# A fitted model's guesses for real and hypothetical materials

Calculations on a Sc3Po gate electrode on Al2O3 with ML-DFT (r2SCAN) (remark: a learned potential made the glass) yield an unrelaxed work of separation of 2.6 J/m².

Calculations on a Pt3Nb gate electrode on HfO2, with 7 interfacial O atoms per nm² with ML-DFT (r2SCAN) (remark: a learned potential made the glass) yield an unrelaxed work of separation of 3.4 J/m².

With ML-DFT (r2SCAN), we obtain for MnTa on amorphous HfSiO4 (remark: a learned potential made the glass) an unrelaxed work of separation of 2.1 J/m².

Calculations on a crystalline AgIr gate electrode on HfO2, with 7 interfacial O atoms per nm² with ML-DFT (r2SCAN) (remark: a learned potential made the glass) yield an unrelaxed work of separation of 2.3 J/m².

With ML-DFT (r2SCAN), we obtain for a largely disordered HfPb gate electrode on HfO2, with 2 interfacial O atoms per nm² (remark: a learned potential made the glass) an unrelaxed work of separation of 3.1 J/m².

With ML-DFT (r2SCAN), we obtain for a crystalline RhPd gate electrode on ZrO2, with 2 interfacial O atoms per nm² (remark: a learned potential made the glass) an unrelaxed work of separation of 1.8 J/m².

With ML-DFT (r2SCAN), we obtain for a Lu3W gate electrode on ZrO2 (remark: a learned potential made the glass) an unrelaxed work of separation of 4.5 J/m².

With ML-DFT (r2SCAN), we obtain for a crystalline Ta3NbC4 gate electrode on HfO2 (remark: a learned potential made the glass) an unrelaxed work of separation of 1.9 J/m².

Calculations on a crystalline W3TiC4 gate electrode on ZrO2 with ML-DFT (r2SCAN) (remark: a learned potential made the glass) yield an unrelaxed work of separation of 1.7 J/m².

With ML-DFT (r2SCAN), we obtain for a largely disordered Zr3Ni gate electrode on Al2O3 (remark: a learned potential made the glass) an unrelaxed work of separation of 3.9 J/m².

Calculations on an AlRh gate electrode on ZrO2 with ML-DFT (r2SCAN) (remark: a learned potential made the glass) yield an unrelaxed work of separation of 2.1 J/m².

With ML-DFT (r2SCAN), we obtain for crystalline OsMo on amorphous Al2O3 with 2 O/nm² between them (remark: a learned potential made the glass) an unrelaxed work of separation of 2.1 J/m².

Calculations on a crystalline V3Zr gate electrode on ZrO2 with ML-DFT (r2SCAN) (remark: a learned potential made the glass) yield an unrelaxed work of separation of 4.3 J/m².

Calculations on a crystalline Al3Mo gate electrode on Al2O3 with ML-DFT (r2SCAN) (remark: a learned potential made the glass) yield an unrelaxed work of separation of 1.5 J/m².

With ML-DFT (r2SCAN), we obtain for a Co3Hf gate electrode on HfO2 (remark: a learned potential made the glass) an unrelaxed work of separation of 3.0 J/m².

With ML-DFT (r2SCAN), we obtain for a crystalline NbAlC2 gate electrode on HfO2, with 7 interfacial O atoms per nm² (remark: a learned potential made the glass) an unrelaxed work of separation of 3.2 J/m².

With ML-DFT (r2SCAN), we obtain for a crystalline NbC gate electrode on SiO2 (remark: a learned potential made the glass) an unrelaxed work of separation of 0.9 J/m².

Calculations on Al3Lu on amorphous HfO2 with ML-DFT (r2SCAN) (remark: a learned potential made the glass) yield an unrelaxed work of separation of 2.3 J/m².

With ML-DFT (r2SCAN), we obtain for a crystalline Cr3TaC4 gate electrode on ZrO2, with 4.5 interfacial O atoms per nm² (remark: a learned potential made the glass) an unrelaxed work of separation of 3.2 J/m².

Calculations on a BiTi gate electrode on ZrO2, with 4.5 interfacial O atoms per nm² with ML-DFT (r2SCAN) (remark: a learned potential made the glass) yield an unrelaxed work of separation of 3.1 J/m².

With ML-DFT (r2SCAN), we obtain for a Ca3V gate electrode on ZrO2 (remark: a learned potential made the glass) an unrelaxed work of separation of 3.5 J/m².

With ML-DFT (r2SCAN), we obtain for crystalline Ag3Mo on amorphous HfO2 (remark: a learned potential made the glass) an unrelaxed work of separation of 1.2 J/m².

With ML-DFT (r2SCAN), we obtain for NbRu on amorphous Al2O3 with 4.5 O/nm² between them (remark: a learned potential made the glass) an unrelaxed work of separation of 2.5 J/m².

Calculations on an In3Ni gate electrode on ZrO2 with ML-DFT (r2SCAN) (remark: a learned potential made the glass) yield an unrelaxed work of separation of 0.4 J/m².

Calculations on Mg3Ca on amorphous SiO2 with ML-DFT (r2SCAN) (remark: a learned potential made the glass) yield an unrelaxed work of separation of 1.9 J/m².

Calculations on a PdSc gate electrode on HfO2 with ML-DFT (r2SCAN) (remark: a learned potential made the glass) yield an unrelaxed work of separation of 3.2 J/m².

Calculations on a crystalline ScZrN2 gate electrode on ZrO2, with 2 interfacial O atoms per nm² with ML-DFT (r2SCAN) (remark: a learned potential made the glass) yield an unrelaxed work of separation of 4.5 J/m².

Calculations on BiTa on amorphous ZrO2 with ML-DFT (r2SCAN) (remark: a learned potential made the glass) yield an unrelaxed work of separation of 0.3 J/m².

Calculations on a Ru3Mo gate electrode on ZrO2 with ML-DFT (r2SCAN) (remark: a learned potential made the glass) yield an unrelaxed work of separation of 2.3 J/m².

With ML-DFT (r2SCAN), we obtain for a crystalline Ta3ZrN4 gate electrode on ZrO2, with 2 interfacial O atoms per nm² (remark: a learned potential made the glass) an unrelaxed work of separation of 3.8 J/m².

With ML-DFT (r2SCAN), we obtain for a Ni3Mn gate electrode on Al2O3, with 7 interfacial O atoms per nm² (remark: a learned potential made the glass) an unrelaxed work of separation of 2.1 J/m².